Properties predicted by machine learning for known or invented materials (not simulated directly):

SrCa2EuSc20 in No. 47 was studied in ML-r2SCAN meta-GGA, where its product of electrical resistivity ρ and carrier mean free path λ equals 41.1 ×10⁻¹⁶ Ω m².
Within ML-r2SCAN meta-GGA, MgPd5Pt4 in No. 6 is found to have a product of electrical resistivity ρ and carrier mean free path λ of 8.7 ×10⁻¹⁶ Ω m².
Rh5PtAl6 in No. 12 was studied in ML-r2SCAN meta-GGA, where its product of electrical resistivity ρ and carrier mean free path λ equals 14.6 ×10⁻¹⁶ Ω m².
La2Al3Ga in No. 69 was studied in ML-r2SCAN meta-GGA, where its product of electrical resistivity ρ and carrier mean free path λ equals 21.3 ×10⁻¹⁶ Ω m².
Within ML-r2SCAN meta-GGA, Zn2Pt3Sn in No. 164 is found to have a product of electrical resistivity ρ and carrier mean free path λ of 9.4 ×10⁻¹⁶ Ω m².
Within ML-r2SCAN meta-GGA, Fe4ZnN in C2/c is found to have a product of electrical resistivity ρ and carrier mean free path λ of 20.0 ×10⁻¹⁶ Ω m².
U6Zn4In6Ga15Co9 in I4mm was studied in ML-r2SCAN meta-GGA, where its product of electrical resistivity ρ and carrier mean free path λ equals 34.7 ×10⁻¹⁶ Ω m².
NaSc4S5 in No. 166 was studied in ML-r²SCAN+rVV10, where its product of electrical resistivity ρ and carrier mean free path λ equals 21.7 ×10⁻¹⁶ Ω m².